{"compound": "Ba6RhPt", "space_group": "R-3", "method": "ML-r2SCAN meta-GGA", "largest principal plasma frequency [eV]": 2.1}
{"compound": "Ba9 Ga40 Mg15 Pd6", "space_group": "Ibam", "method": "ML-r2SCAN meta-GGA", "largest principal plasma frequency [eV]": 3.5}